Predictions of a model fitted to DFT for real and hypothetical materials (not calculations):

## Y2RuO5 [Aea2]
ML-HSE06, on the structure from r²SCAN+rVV10 results
electronic permittivity in HSE06: 4.99

## hexagonal ZrO2(0001) surface [No. 194]
ML-r²SCAN+D4 results
ionization potential: 7.99 eV

## rhombohedral La3Y2H10Cl5O10 [No. 160]
ML-r2SCAN results
shear modulus: 23.5 GPa

## triclinic C13H14Cl2N2O2RuSe [No. 2]
ML-HSE06 results
estimated band gap: 3.13 eV

## AlSbO4 [Cmmm], (131) surface
ML-r2SCAN results
surface energy: 1.54 J/m²

## orthorhombic LaDyTe5O13 [No. 58], point defect V_Dy
ML-r²SCAN with HSE06 band edges results
remark: further charges may be stable; 4f levels left out
transition level above valence band (+1/0): 0.67 eV

## crystalline CdNb deposited on a-ZrO2
ML-r2SCAN results
remark: a learned potential made the glass
unrelaxed work of separation: 2.19 J/m²

## hexagonal Cd2Ti3O8 [No. 186], point defect V_Cd^{0}, Cd-rich
ML-r2SCAN results
formation energy: 5.31 eV

## monoclinic MgPd2 [No. 12]
ML-r2SCAN results
estimated band gap: 0.00 eV

## Ni alloyed with Zn (T = 550 K)
ML-r2SCAN results
free energy of segregation to grain boundaries: -0.17 eV

## hexagonal Ta4GeC3 [No. 194]
ML-r2SCAN results
formation energy: -0.59 eV per atom

## orthorhombic RuRh2(101) surface [No. 71]
ML-RPBE results
adsorption energy of O by RPBE: 0.25 eV